Estimated by a model fitted to DFT

With estimated HSE06, we obtain for Mn at an interstitial site and one F atom in an interstitial position side by side in wurtzite GaN [P63mc] an association energy for F_i(-1) + Mn_i(0) → F_i–Mn_i(-1) of 0.48 eV. Calculations on the Sc_Si-Cl_i complex in 3C-SiC [F-43m] with ML-HSE06 yield an energy gain upon Sc_Si(-1) + Cl_i(+1) → Sc_Si–Cl_i(0) of 1.22 eV. Calculations on Sc on Hf's site next to Si on Hf's site in monoclinic HfO2 [P21/c] with ML-HSE06 yield a binding energy (positive if they attract) (Sc_Hf(-1) + Si_Hf(-1) → Sc_Hf–Si_Hf(-2)) of 0.07 eV. Calculations on the C_In-V_In complex in zinc-blende InP with ML-estimated HSE06 yield an equilibrium binding energy at mid-gap of 1.07 eV. Calculations on Zn replacing a Ga atom next to a K_i interstitial in β-Ga2O3 with ML-predicted HSE06 yield a binding energy evaluated at the host's own trapped hole's level of 0.03 eV. With ML-predicted HSE06, we obtain for a nearest-neighbor pair of a Sn_Mo substitution and C replacing a Mo atom in 2H-MoS2 [P63/mmc] a binding energy of the complex formed via C_Mo(-1) + Sn_Mo(-2) → C_Mo–Sn_Mo(-3) of -0.12 eV. With estimated HSE, we obtain for the complex formed by the vanadium interstitial and the H interstitial in Ge a binding energy ((H_i–vanadium_i)^+1 from H_i^-1 + vanadium_i^+2, positive means attraction) of 1.72 eV. With ML-HSE06, we obtain for the Si_Al substitutional defect with As substituting for O as its nearest neighbour in sapphire (Al2O3) a binding energy (positive if they attract) (Fermi level at the valence band's top) of -1.25 eV. With surrogate HSE06, we obtain for Be on C's site next to interstitial Na in diamond a binding energy of the neutral pair of 6.55 eV. Calculations on a Hf_Sc substitution paired with substitutional titanium on the scandium sublattice in bixbyite Sc2O3 with ML-HSE06 yield a binding energy of the -1 complex of 0.28 eV. With ML-HSE06, we obtain for germanium at an aluminum site paired with tin replacing an aluminum atom in wurtzite AlN a binding energy (positive if they attract) (Ge_Al(+1) + Sn_Al(+1) → Ge_Al–Sn_Al(+2)) of -0.55 eV. With surrogate HSE06, we obtain for the F_i-Na_i pair in crystalline InGaZnO4, with Ga and Zn ordered in rows a fixed-charge binding energy (q = +1) of 0.37 eV. Calculations on a single Co interstitial and substitutional P on the O site on neighbouring sites in litharge-type SnO with ML-predicted HSE06 yield a pair binding energy for a Fermi level at the conduction band's bottom of 0.57 eV. Calculations on the nearest-neighbour pair of one H atom in an interstitial position and Si at a site normally held by Ca in CaF2 [Fm-3m] with estimated HSE06 yield an association energy for Si_Ca(+2) + H_i(-1) → Si_Ca–H_i(+1) of 3.9 eV. Calculations on the P_Ge-Zr_Ge complex in rutile GeO2 with ML-predicted HSE06 yield a fixed-charge binding energy for P_Ge(+1) + Zr_Ge(0) → P_Ge–Zr_Ge(+1) of 0.24 eV. Calculations on indium on the hafnium site next to a nitrogen atom at an interstitial site in hafnon, HfSiO4 with estimated HSE06 yield a binding energy (positive if they attract) (In_Hf(-1) + N_i(+2) → In_Hf–N_i(+1)) of 1.36 eV.